Output of a DFT surrogate for known or invented materials.

[ML-r2SCAN and r2SCAN+rVV10] La₇Lu₈S₃Se₂₁Y [No. 12]: high-frequency dielectric constant = 6.93
[ML-r²SCAN] GdN₆Ta₃ [No. 73]: clamped-ion permittivity ε∞ computed with the r2SCAN functional = 11.0